ML-r2SCAN meta-GGA gives Hf3Au8 (space group C2/m, monoclinic) an interband part of Im ε(ω) at a photon energy of 3 eV of 13.6.
ML-r2SCAN meta-GGA predicts that Ti4PtIn (space group C2/m) has an interband part of Im ε(ω) at a photon energy of 3 eV of 14.4.
ML-r2SCAN meta-GGA gives Ca2SiIn9 (space group P4/mmm) an interband part of Im ε(ω) at a photon energy of 3 eV of 6.47.
ML-r2SCAN meta-GGA predicts that YHf10In6Rh15 (space group P4/mmm) has an interband part of Im ε(ω) at a photon energy of 3 eV of 13.5.
ML-r2SCAN meta-GGA gives LuCo4B4 (space group P42/nmc, tetragonal) an interband part of Im ε(ω) at a photon energy of 3 eV of 13.4.
ML-r2SCAN+rVV10 predicts that NiTeS (space group P3m1, trigonal) has an interband part of Im ε(ω) at a photon energy of 3 eV of 8.8.
ML-r2SCAN+rVV10 gives BaCaNiAs2 (space group R3m, rhombohedral) an interband part of Im ε(ω) at a photon energy of 3 eV of 5.84.
ML-r2SCAN+rVV10 gives ZrV2S6 (space group C2/m, monoclinic) an interband part of Im ε(ω) at a photon energy of 3 eV of 5.54.
ML-r2SCAN meta-GGA predicts that Ba7HgIr7Pt15 (space group R3m, rhombohedral) has an interband part of Im ε(ω) at a photon energy of 3 eV of 13.3.
ML-r2SCAN meta-GGA predicts that Eu2ZrTa3W9 (space group P312, trigonal) has an interband part of Im ε(ω) at a photon energy of 3 eV of 17.6.
ML-r2SCAN meta-GGA gives Al3Co2Nb (space group P4/mmm, tetragonal) an interband part of Im ε(ω) at a photon energy of 3 eV of 13.0.
ML-r2SCAN+rVV10 gives NiSSe (space group P3m1, trigonal) an interband part of Im ε(ω) at a photon energy of 3 eV of 9.0.
ML-r2SCAN meta-GGA predicts that NbZrN2 (space group P63/mmc, hexagonal) has an interband part of Im ε(ω) at a photon energy of 3 eV of 11.0.
ML-r2SCAN meta-GGA gives Sc3Pd3Ga2 (space group P-1, triclinic) an interband part of Im ε(ω) at a photon energy of 3 eV of 10.8.
ML-r2SCAN meta-GGA gives RhCuZn4 (space group Pmn21) an interband part of Im ε(ω) at a photon energy of 3 eV of 12.4.
ML-r2SCAN meta-GGA predicts that CaY2Ag6Pd3 (space group Amm2, orthorhombic) has an interband part of Im ε(ω) at a photon energy of 3 eV of 8.6.